Approximate values from a learned model

Y2Mo3O12 (Pba2) was studied in ML-DFT (r2SCAN), where its hole mass equals 16.3 m_e.
Within ML-DFT (r2SCAN), Sc₂V₂O₇(010) surface (C2/m) is found to have an ionization energy of 4.10 eV.
Within ML-DFT (r2SCAN), crystalline Ti₃MoN₄ on top of a-HfO₂ (remark: a learned potential made the glass; this method failed a lab check) is found to have an effective work function of 3.76 eV.
AuAg₄Al₂ (Cmmm) was studied in ML-DFT (PBEsol), where its bulk modulus equals 113 GPa.
GaAlP₂ (Pna2₁) (calculated at 300 K) was studied in ML-DFT (r2SCAN), where its isotopically pure lattice thermal conductivity equals 47 W/(m K).
Within ML-DFT (r2SCAN), NbNi₄Ru (F-43m) is found to have a plasma frequency of 3.09 eV.
RbCaF₃ (100) on a fcc Co (111) substrate was studied in ML-r²SCAN+rVV10 (remark: this method failed a lab check), where its work of separation equals 0.73 J/m².
Al₃SnO₅ (R-3m) was studied in ML-DFT (r2SCAN) (remark: without LO-TO splitting), where its highest zone-center phonon equals 884 cm⁻¹.
Mg₃Mn₁₂ZnBi₈O₃₂ (Cm) was studied in ML-r²SCAN+U, where its formation energy equals -1.85 eV per atom.
Within ML-DFT (r2SCAN), the (001) surface of Dy2Fe2Ga (C2/c) is found to have a work function of 3.04 eV.
Within ML-r²SCAN on a learned potential's paths, vacancy-mediated indium self-diffusion in CaIn₃ (P6₃/mmc) (path: the easiest) is found to have a migration barrier of 0.33 eV.
Within ML-HSE06 with spin–orbit coupling, the AlAs–In₀.₀₆₂₅Ga₀.₉₃₇₅As₀.₈₇₅Sb₀.₁₂₅ heterointerface (substrate: MgS(001)) (remark: this method failed a lab check) is found to have an electron barrier from the first layer into the second of -0.13 eV.
Within ML-DFT (r2SCAN), TlBa₂AsO₆(10-14) surface (R-3) is found to have an ionization energy of 5.84 eV.
InZrF6 (I4/mmm) was studied in ML-hybrid DFT (HSE06), where its estimated band gap equals 3.27 eV.
Be₄Se₃S (Pmn2₁) (calculated at 300 K) was studied in ML-DFT (r2SCAN), where its isotopically pure lattice thermal conductivity equals 60 W/(m K).
RhZr2Te6 (P-3m1) was studied in ML-DFT (r2SCAN), where its plasma frequency equals 2.58 eV.